Estimated by a model fitted to DFT

| crystal | functional | ideal work of separation (W_sep) [J/m2] |
|---|---|---|
| ThNi2 (0001) covered by VN (100) | ML-r2SCAN+rVV10 | 2.9 |
| Cu (111) covered by ScAl3 (100) | ML-r2SCAN+rVV10 | 3.1 |
| Ni3Si (100) covered by VTc (100) | ML-r2SCAN+rVV10 | 5.2 |
| HfSiO4 (101) covered by CaCN2 (01-12) | ML-r2SCAN+rVV10 | 1.6 |